Neural-network predictions for possibly hypothetical materials (not simulated directly).

Within ML-hybrid DFT (HSE06), Ca2FI3 (space group R-3m) is found to have a predicted VBM–CBM gap of 4.7 eV. AlW(PO4)3 (space group R-3) was studied in ML-hybrid DFT (HSE06), where its predicted VBM–CBM gap equals 3.9 eV. Hf3Ta2Ge12W2O23 (space group P-1) was studied in ML-hybrid DFT (HSE06), where its predicted VBM–CBM gap equals 1.5 eV. Within ML-hybrid DFT (HSE06), MgRhCuAlSb2 (space group Cc) is found to have a predicted VBM–CBM gap of 0.0 eV.